Co8Zn3Se11 [I222, orthorhombic] by ML-r²SCAN (remark: without LO-TO splitting) → top optical phonon 257 cm-1